Approximate values from a learned model for known or invented materials (not first-principles results):

W3Si2O13 (R-3) by ML-r2SCAN and HSE06 => clamped-ion dielectric permittivity ε(∞) 3.96
V4Cd3PbO12 (P4mm) by ML-HSE06 hybrid DFT => clamped-ion dielectric permittivity ε(∞) 5.02
Rb₂NaEuF₆ (P2/m) by ML-r2SCAN meta-GGA => ε_∞ (r2SCAN) 2.16
Be₃Zn₂Si₁₀Sb₁₀ (P-1) by ML-HSE06 hybrid DFT => clamped-ion dielectric permittivity ε(∞) 12.7
SrMg₂O₃ (Immm) by ML-r2SCAN meta-GGA => clamped-ion dielectric permittivity ε(∞) 3.26
manganese(II) borohydride (Mn(BH₄)₂) (P4₂nm) by ML-HSE06 hybrid DFT => clamped-ion dielectric permittivity ε(∞) 3.01
RbBaVS₄ (Pnma) by ML-r2SCAN and r2SCAN+rVV10 => clamped-ion dielectric permittivity ε(∞) 4.88
K3Ca2TaO6 (C2/m) by ML-r2SCAN0 => clamped-ion dielectric permittivity ε(∞) 3.02
Y₄CoSc₃W₄O₂₄ (Cc) by ML-r2SCAN meta-GGA => ε_∞ (r2SCAN) 5.15
Mg2AsN3 (P3) by ML-r2SCAN meta-GGA => ε_∞ (r2SCAN) 4.36
BaGd₂O₄ (Fd-3m) by ML-HSE06 hybrid DFT => clamped-ion dielectric permittivity ε(∞) 3.57
NaFe(CO₃)(SeO₃) (R3) by ML-HSE06 hybrid DFT => clamped-ion dielectric permittivity ε(∞) 3.47